Neural-network predictions for possibly hypothetical materials (not simulated directly):

Calculations on amorphous Si14Se86 with ML-r2SCAN with HSE06's shift (remark: a learned potential made the glass; this method failed a lab check) yield a predicted Tauc gap of 1.6 eV.
Calculations on Hf2Ge3O10 (P-42_1m) with ML-r²SCAN yield a predicted band gap of 3.8 eV.
With ML-r²SCAN, we obtain for the (11-20) facet of Sc6MoBi2 (P-62m) a surface energy of 1.0 J/m².
With ML-r²SCAN, we obtain for Sr2LaGeH8N9 (P-1) (at 300 K) an isotopically pure lattice thermal conductivity of 1.6 W/(m K).